Rough figures, taken from calculations and perturbed at random.

Here the migration barrier (in all three dimensions) for interstitial gallium diffusion in Ge (q = +1) is given by approximate r²SCAN as about 1.30 eV.
The short answer is that the approximate HSE06 migration barrier (in all three dimensions) for vacancy-assisted diffusion of substitutional sodium on cadmium sites in CdTe (q = -3) (remark: The guest and the vacancy have formal charges of one sign, so they may repel, and be kept together only by the definition; In r2SCAN a form with the empty site further from the guest, or the host further rearranged, lies up to 0.2 eV below the lowest compact form) is about 0.71 eV.
The migration barrier (in all three dimensions) for interstitial gold diffusion in zincblende BN (q = -1), according to approximate r²SCAN, is about 5.2 eV.
We report the approximate r²SCAN migration barrier (along [1 0 -1]) for interstitial zinc diffusion in diamond-cubic C (q = 0) (remark: At the lowest form the closed shell isn't the lowest electronic state; In r2SCAN, at the lowest form, the triplet lies only -0.04 eV from the closed shell before it relaxes, and no path was calculated in it) as 1.6 eV.
Estimated migration barrier (in all three dimensions) for vacancy-assisted diffusion of substitutional silicon on platinum sites in Pt (remark: The final single points moved r2SCAN's barrier by -0.10 eV, so it depends on the k-points, or on which electronic state a run finds) (approximate r²SCAN): about 0.07 eV.
If you need the migration barrier (along [0 1 0]) for Pd migration by the interstitial mechanism in Ga2O3 (C2/m, β-phase, charge 0), approximate r²SCAN gives 0.40 eV.
Note that the approximate r²SCAN migration barrier (in all three dimensions) for Cr migration by the vacancy mechanism in TiC (Fm-3m, rock-salt, on Ti's site, paired with a vacancy of Ti) (remark: The search reached its limit of time before it had tried every likely hop, so a lower path is likelier than usual; The C atoms round a vacancy of Ti can bond to each other in many ways, of which a search meets only some) is 6.96 eV.
This section concerns vacancy-assisted diffusion of substitutional fluorine on oxygen sites in α-quartz GeO2 (q = +3) (remark: The guest and the vacancy have formal charges of one sign, so they may repel, and be kept together only by the definition; In r2SCAN a form with the empty site further from the guest, or the host further rearranged, lies up to 0.2 eV below the lowest compact form), whose migration barrier (along [0 0 1]) in approximate r²SCAN is 2.40 eV.
Estimated migration barrier (within the (0 0 1) plane) for interstitial chlorine diffusion in 4H-SiC (q = +1) (approximate HSE06): about 2.1 eV.
Modelling interstitial vanadium diffusion in rhombohedral LiTaO3 (q = +2, unpaired electrons: 3) with approximate HSE06, one finds that the migration barrier (in all three dimensions) is 2.27 eV.
